Estimates from a network trained on simulations.

Formula & Functional & Remark & n-type Schottky barrier [eV] \\
\hline
YIn3/Si (110) interface, with In segregation & ML-r2SCAN with HSE06 band edges & this method failed a lab check & 0.5 \\